Throughout this document, values are a machine-learned model's estimates of what the named functional would produce, not calculations or measurements. Some random noise has been added.

The predicted separation energy per unit area (after relaxation, impurity kept on the side that minimizes the energy) for B-type pentoxide-type Ta2O5(110) covered first with Mn impurities at 9.5e14 cm⁻² and then with Ir(001) (remark: not checked against measurements), using ML-estimated r2SCAN, is 2.18 J/m2.
In the ML-estimated r2SCAN+rVV10 description of an overlayer of Rh(111) on LaAlO3(10-10) (rhombohedral perovskite structure) with 6.4 H atoms per square nanometre at the buried interface (remark: this method failed a lab check: a work of adhesion's change between two substrates), the relaxed interfacial work of separation is about 1.0 J/m2.
If you need the relaxed separation work for Cu(111) bonded to RuO2(110) (rutile structure) with N at 8.9 atoms per nm² in between (remark: not checked against measurements), ML-estimated r2SCAN gives 0.66 J/m2.
Using ML-estimated r2SCAN, we find that the work of separation (relaxed, with the impurity staying on whichever surface gives the lower energy) for W(110) on molybdenum disilicide-type WSi2(101) with Mg at an areal density of 12.3 nm^-2 where the two meet (remark: not checked against measurements) is 2.24 J/m2.
As for the Ag(001)/HfO2(210) (polar orthorhombic hafnia structure) interface after the addition of Cr at 1/3 monolayer coverage (remark: this method failed a lab check: a work of adhesion's change between two substrates), the work of adhesion (energy per area to part the interface into relaxed surfaces, leaving the impurity where the energy is lower) with ML-estimated r2SCAN+rVV10 comes out at 1.3 J/m².
The short answer is that the ML-estimated r2SCAN work of adhesion (energy per area to part the interface into relaxed surfaces, leaving the impurity where the energy is lower) for Ag(111) on rutile-type RuO2(110) with 9.4 atoms of B per square nanometre where the two meet (remark: not checked against measurements) is 0.5 J/m².
The ML-estimated r2SCAN+rVV10 relaxed interfacial work of separation for RuAl(110) in contact with orthorhombic perovskite-type YAlO3(100) across an interface containing 5.3 atoms of S per square nanometre (remark: this method failed a lab check: a work of adhesion's change between two substrates) is 0.6 J/m2.
Next is monoclinic tungsten trioxide-type WO3(010) coated with Pt(001), with 7.2e14 Cl atoms per square centimetre at the boundary (remark: this method failed a lab check: a work of adhesion's change between two substrates), where ML-estimated r2SCAN+rVV10 puts the relaxed work of separation (impurity left on the energetically preferred surface) at about 0.3 J/m².
The ML-estimated r2SCAN+rVV10 number for the work of separation after relaxation of a film of Pt(001) on TiSi2(001) (C54 structure) with Cl at 1.7 atoms per nm² at the interface (remark: this method has passed no lab check, and failed one on pairs that react) is about 3.5 J/m².
In ML-estimated r2SCAN, the film-substrate work of separation (including relaxation, with the impurity remaining on the surface where it is more stable) associated with the Al3Sc(111)/C49-type TiSi2(001) interface after the addition of Cl impurities at 1.3e15 cm⁻² (remark: not checked against measurements) is 0.1 J/m².
